formula, functional, remark, work of separation [J/m2]
In(101)–Al-terminated 211 MAX-structured Ti2AlC(0001) interface, ML-r²SCAN+rVV10, this method failed a lab check, 1.49
Li(110)–spinel-structured ZnAl2O4(001) interface, ML-r²SCAN+rVV10, this method failed a lab check, 1.35
CoAl(110)–B-terminated rhenium diboride-structured ReB2(0001) interface, ML-r²SCAN+rVV10, this method failed a lab check, 3.34
W(110)–C(0001) (graphite type) interface, ML-r²SCAN+rVV10, this method failed a lab check, 0.83
Ru(0001) on Sn-ended Zr2SnC(0001) (211 MAX structure), ML-r²SCAN+rVV10, this method failed a lab check, 3.65
Au(001)–V-terminated 211 MAX-structured V2AlC(0001) interface, ML-r²SCAN+rVV10, this method failed a lab check, 4.33
CuAu(101) on CaO(110) (rock salt structure), ML-r²SCAN+rVV10, this method failed a lab check, 1.38
Fe(110)–Pd-terminated delafossite-structured PdCoO2(0001) interface, ML-r²SCAN+rVV10, this method failed a lab check, 5.40